Estimated by a model fitted to DFT

L12 HfIr3(111)/tetragonal NbPd3(112) interface / ML-r2SCAN+rVV10 / work of separation per unit area: 5.3 J/m^2
α-Ga(111)/monoclinic Ba2ZnO3(001) interface / ML-r2SCAN+rVV10 (remark: this method failed a lab check: work of separation) / work of separation per unit area: 1.24 J/m^2
hexagonal Ru(10-10)/tetragonal Pd4Se(100) interface / ML-r2SCAN+rVV10 / work of separation per unit area: 4.2 J/m^2
tetragonal HgCdTe2(100) [zincblende (110)]/orthorhombic AgCuS(010) interface / ML-r2SCAN+rVV10 / work of separation per unit area: 0.54 J/m^2
hexagonal Zr5Si3(0001)/NaCl-type ErAs(100) interface / ML-r2SCAN+rVV10 / work of separation per unit area: 2.02 J/m^2
cubic SrPd2(111)/L21 Co2FeGa(100) interface / ML-r2SCAN+rVV10 / work of separation per unit area: 2.43 J/m^2
tetragonal MnIr(110)/rhombohedral RbLaSe2(0001) interface / ML-r2SCAN+rVV10 (remark: this method failed a lab check: work of separation) / work of separation per unit area: 0.38 J/m^2
orthorhombic Fe3Al2Si4(010)/cubic RbI(110) interface / ML-r2SCAN+rVV10 (remark: this method failed a lab check: work of separation) / work of separation per unit area: 0.46 J/m^2